Estimates, from a fitted model

For each compound: ML-estimated Debye temperature [K]; ML-estimated Young's modulus E [GPa]; ML-estimated formation enthalpy [eV per atom]; ML-estimated thermal conductivity [W/(m K)]
PbTaTe2 = 129 47.7 -0.45 5.7
IrBa = 129 46.9 -0.22 5.9
Sn1.3Pd0.7 = 194 81 -0.52 27.8
V0.9Mo2.1Sb7 = 271 140 -0.11 2.21
CeAuIn2 = 195 85 -0.63 13.5
K2Sb2V2O = 208 56 -0.96 2.47
Mn2Lu = 295 134 -0.15 5.6
Nd2EuSi2 = 245 85 -0.77 2.87
CdMnGe = 271 97 -0.07 5.3
SrMg3Zn6Ge2Ru2 = 333 127 -0.34 14.8
RhInAl3CeLa9 = 179 56 -0.44 0.64
ZnPt3N = 214 161 -0.13 15.7
Au0.46Pd0.54Te2 = 186 63 -0.19 4.31
WK2S4 = 168 17.9 -1.05 1.31
Nb0.82Hf0.18 = 232 83 -0.04 22.2
Ti6NiP1.94N0.06 = 516 243 -0.88 16.8